Surrogate-model predictions (not calculations)

ML-r2SCAN run on Pb3YNiNb3O13 (Cc) finished: E_form = -2.5 eV atom⁻¹
ML-r2SCAN run on Ge4 Ni3 Pt1 (Pm) finished: E_form = -0.3 eV atom⁻¹
ML-r2SCAN run on Ir1 Ta1 Ti1 W1 (F-43m) finished: E_form = -0.5 eV atom⁻¹
ML-r2SCAN run on In4Pd5Tm4 (R3m) finished: E_form = -0.9 eV atom⁻¹
ML-r2SCAN run on Al1 Ni1 Sc4 (F-43m) finished: E_form = -0.4 eV atom⁻¹
ML-r2SCANh run on Ca2 Dy2 Ge1 Hf1 Lu2 Se12 (P21/c) finished: E_form = -1.9 eV atom⁻¹
ML-r2SCAN run on Nb6 Sn1 Zn1 (R-3m) finished: E_form = -0.1 eV atom⁻¹
ML-HSE06 run on Mg1 Rb2 Si1 Te4 (I-42m) finished: E_form = -0.8 eV atom⁻¹
ML-PBEsol run on La2 Pt4 Sb3 Sn1 (P-4m2) finished: E_form = -0.9 eV atom⁻¹
ML-r2SCAN0 run on Ca7 F1 O17 Si4 Ta1 (Pc) finished: E_form = -3.4 eV atom⁻¹
ML-r2SCAN+rVV10 run on Ga2 Ge1 Se2 Te2 (C2) finished: E_form = -0.4 eV atom⁻¹
ML-r2SCAN run on Pt4 Rb1 Sn4 (I4/m) finished: E_form = -0.5 eV atom⁻¹